Surrogate-model predictions

P6/mmm CoSn(0001) on Pmmn Cu3Sn(100) / ML-estimated r2SCAN+rVV10 / work of separation 3.35 J/m²
fluorite-type DyH2(111) on CrB-type TaB(010) / ML-estimated r2SCAN+rVV10 / work of separation 3.15 J/m²